Surrogate-model predictions for known or invented materials.

Mn2Au (103) grown on V3B4 (001), coincidence cell 3 by ML-r2SCAN+rVV10 (remark: this method failed a lab check) → work of separation per unit area 3.66 J/m2
calcium cyanamide (11-20) grown on yttrium scandate (100), coincidence cell 2 by ML-r2SCAN+rVV10 (remark: this method failed a lab check) → work of separation per unit area 1.32 J/m2
Ti2GaN (0001) grown on Ti4O5 (100) by ML-r2SCAN+rVV10 (remark: this method failed a lab check) → work of separation per unit area 3.28 J/m2
Cu3Sn (100) grown on phosphorus pentoxide (100) by ML-r2SCAN+rVV10 (remark: this method failed a lab check) → work of separation per unit area 0.16 J/m2